These calculated values have been blurred a little, so none is exact.

Density functional theory with approximate r2SCAN puts the ΔE_seg (GaN bulk → interface) for Cd_Ga or Cd_In at the In0.25Ga0.75N/GaN(0001) interface (2.85×10¹⁴ per cm²) (remark: a nearly equal site gives another shift) at -0.2 eV.
The approximate r2SCAN ΔE_seg (bulk Si → interface) for Cu in an interfacial interstitial site of the Si0.75Ge0.25/Si(110) heterostructure (1.19×10¹⁴ per cm²) (remark: the alloy is an ordered stand-in) is about -0.01 eV.
Turning to Cl in an interfacial interstitial site of the Si0.5Ge0.5/Ge(001) heterostructure (1.55×10¹⁴ per cm²) (remark: the alloy is an ordered stand-in), the approximate r2SCAN ΔE_seg (Si0.5Ge0.5 bulk → interface) amounts to 0.0 eV.
This section concerns Se replacing Ge or Si at the interface between Ge and the Si(001) substrate (1.69×10¹⁴ per cm²), whose ΔE_seg (bulk Si → interface) in approximate HSE06 is -0.05 eV.
Next is Se in place of Ge or Si at the interface of Si on Si0.75Ge0.25(001) (1.66×10¹⁴ per cm²) (remark: the alloy is an ordered stand-in), where approximate r2SCAN puts the ΔE_seg (Si0.75Ge0.25 bulk → interface) at about 0.1 eV.
[approximate r2SCAN] The ΔE_seg (bulk Ge → interface) for Ga replacing Ge or Si at the interface between Ge and the Si(110) substrate (0.8×10¹⁴ per cm²) is 0.1 eV.
Property: ΔE_seg (Si0.5Ge0.5 bulk → interface); system: the Si0.5Ge0.5/Si(001) heterojunction with As on an interfacial Ge or Si site (1.69×10¹⁴ per cm²) (remark: the alloy is an ordered stand-in); approximate r2SCAN value: about -0.06 eV.
Checked the approximate r2SCAN ΔE_seg (Si0.5Ge0.5 bulk → interface) for Si0.5Ge0.5 on Ge(001) with a substitutional P impurity (Ge or Si site) at the interface (0.78×10¹⁴ per cm²) (remark: the alloy is an ordered stand-in) and got 0.1 eV.
For the ΔE_seg (bulk Si → interface) for Cu as an interstitial at the interface of Si on Si0.75Ge0.25(001) (1.66×10¹⁴ per cm²) (remark: the alloy is an ordered stand-in), the approximate HSE06 value is about -0.03 eV.
The value we adopt for the approximate r2SCAN ΔE_seg (Si0.5Ge0.5 bulk → interface) of Bi in place of Ge or Si at the interface of Si0.5Ge0.5 on Si(110) (1.19×10¹⁴ per cm²) (remark: the alloy is an ordered stand-in) is -0.1 eV.
Method: approximate r2SCAN; property: ΔE_seg (In0.5Al0.5As bulk → interface); structure: Sb_As or Sb_P at the In0.5Al0.5As/InP(001) interface (1.43×10¹⁴ per cm²); value: about -0.03 eV.
